Approximate values: calculated results with some random noise added.

In approximate r²SCAN, the energy change on moving the impurity from the main interface site to a substitutional site in the second atomic layer of Ge associated with substitutional Pb on the Ge site at the GaAs/Ge(110) interface (1.46×10¹⁴/cm²) is 0.1 eV.
Density functional theory with approximate HSE06 puts the E(interstitial in GaAs bulk) − E(main interface site) for H_i at the Al0.25Ga0.75As/GaAs(001) heterointerface (1.56×10¹⁴/cm²) at about 0.01 eV.
Based on approximate HSE06, the E(interstitial in Si interior) − E(main interface site) for H_i at the Si0.75Ge0.25/Si(110) heterointerface (1.19×10¹⁴/cm²) (remark: the alloy is an ordered stand-in) is estimated at -0.01 eV.
With the approximate r²SCAN functional, the energy change on moving the impurity from the main interface site to the Ge site in the second atomic layer of Si0.75Ge0.25 for the Si0.75Ge0.25/Si(001) heterojunction with Pb on an interfacial Ge or Si site (1.69×10¹⁴/cm²) (remark: the alloy is an ordered stand-in) works out to about 0.05 eV.
Property: total energy with the impurity replacing Si in the interior of Si minus that with it at the main interface site; system: carbon occupying Ge or Si lattice sites at the interface of germanium on (001)-oriented silicon (1.69×10¹⁴/cm²); approximate HSE06 value: about 0.07 eV.
The energy relative to the main interface site (Si site, third atomic layer of Si0.75Ge0.25) for Zn in place of Ge or Si at the interface of Si on Si0.75Ge0.25(001) (1.66×10¹⁴ per cm²) (remark: the alloy is an ordered stand-in), according to approximate r²SCAN, is about -0.03 eV.
Checked the approximate r²SCAN relative energy when substituting for Si in the first Si atomic layer (main interface site = 0) for aluminum occupying Ge or Si lattice sites at the interface of germanium on (111)-oriented silicon (1.95×10¹⁴/cm²) and got about 0.37 eV.
Within approximate r²SCAN, the E(Ga site, 1st atomic layer of GaN) − E(main interface site) for Be incorporated on Al or Ga sites at the Al0.25Ga0.75N/GaN(0001) heterojunction interface (2.85×10¹⁴/cm²) comes to 0.01 eV.
Our approximate HSE06 estimate of the total energy with the impurity replacing Si in the interior of Si minus that with it at the main interface site for phosphorus occupying Ge or Si lattice sites at the interface of germanium on (001)-oriented silicon (1.69×10¹⁴/cm²) is 0.0 eV.
If approximate HSE06 is used for Zn incorporated on Ga or In sites at the In0.5Ga0.5As/InP(001) heterojunction interface (1.43×10¹⁴/cm²), the resulting ΔE (substituting for In in bulk InP, relative to the main interface site) is about 0.21 eV.
With the approximate r²SCAN functional, the E(interstitial in Ge interior) − E(main interface site) for the Li interstitial at the interface between the Ge layer and the underlying Si0.25Ge0.75(001) (1.59×10¹⁴/cm²) (remark: the alloy is an ordered stand-in) works out to 0.0 eV.
In this work, the total energy with the impurity replacing Ge in the interior of Ge minus that with it at the main interface site for substitutional Sb on the Ge site at the GaAs/Ge(110) interface (1.46×10¹⁴/cm²) at the approximate r²SCAN level is 0.02 eV.
Method: approximate r²SCAN; property: energy change on moving the impurity from the main interface site to a substitutional site in the second atomic layer of Si; structure: the Si0.75Ge0.25/Si(001) heterojunction with In on an interfacial Ge or Si site (1.69×10¹⁴/cm²) (remark: the alloy is an ordered stand-in); value: 0.1 eV.
The ΔE (substituting for As in bulk AlAs, relative to the main interface site) for N_As at the AlAs/GaAs(001) interface (1.56×10¹⁴/cm²), according to approximate HSE06, is 0.02 eV.
